{"formula": "glassy Al0.48Nb0.32La0.2O1.82", "xc": "ML-DFT (r2SCAN)", "remark": "a learned potential made the glass", "low-frequency dielectric constant": 16.3}
{"formula": "a-SiScAlTiOx (Si:Sc:Al:Ti = 37:28:26:9)", "xc": "ML-DFT (r2SCAN)", "remark": "a learned potential made the glass", "energy of formation [eV/atom]": -3.19}
{"formula": "FrRbCd2As2 (francium rubidium cadmium arsenide)", "sg": "P4/nmm", "xc": "ML-hybrid DFT (HSE06)", "predicted energy band gap [eV]": 0.56}
{"formula": "glassy silicon lanthanum scandium oxynitride (La/(Si+La+Sc) = 0.3, Sc/(Si+La+Sc) = 0.09, N/(N+O) = 0.15)", "xc": "ML-DFT (r2SCAN)", "remark": "a learned potential made the glass", "energy of formation [eV/atom]": -2.95}
{"formula": "Mg0.6875Cd0.3125S/Ge0.125Si0.875 heterostructure on Zn0.25Mg0.75S(001)", "xc": "ML-HSE06 + SOC", "remark": "this method failed a lab check", "valence band offset (first layer relative to the second layer) [eV]": -1.90}
{"formula": "LaPd3 on AlN(0001)", "xc": "ML-r2SCAN with HSE06 band edges", "remark": "this method failed a lab check", "Schottky barrier to the conduction band [eV]": 2.64}
{"formula": "Na3RuO3 (sodium ruthenium oxide)", "sg": "I-43m", "case": "antisite ruthenium on the sodium sublattice", "xc": "ML-r2SCAN with HSE06 band edges", "remark": "further charges may be stable", "(0/1-) acceptor level above the valence band [eV]": 2.23}
{"formula": "(210) ordered Ga0.75Al0.25As surface", "sg": "P-43m", "case": "from the bulk band edges", "xc": "ML-hybrid DFT (HSE06)", "ionisation energy [eV]": 5.23}
{"formula": "ordered Rb2Ba0.5Sr0.5ThS4", "sg": "P2_1/c", "xc": "ML-r2SCAN+rVV10", "conduction-band effective mass [mₑ]": 0.77}
{"formula": "CsCePdS3", "sg": "P21/m", "xc": "ML-DFT (r2SCAN)", "room-temperature resistivity [uOhm cm]": 121}
{"formula": "NbBr4", "sg": "C2/m", "xc": "ML-hybrid DFT (HSE06)", "electronic dielectric constant": 5.03}
{"formula": "La3CrN3 (lanthanum chromium nitride)", "sg": "P4/mmm", "xc": "ML-DFT (r2SCAN)", "E_f [eV/atom]": -1.27}